A fitted model's guesses (not calculations).

Calculations on a silicon-on-arsenic substitution (SiAs) in gallium monoarsenide [F-43m, #216] with an ML model of the study of a defect (r2SCAN, against HSE06's band edges) (remark: further charges may be stable) yield a ΔHf of the defect at EF = E_VBM + Eg/2 in its most favorable growth limit of 0.23 eV.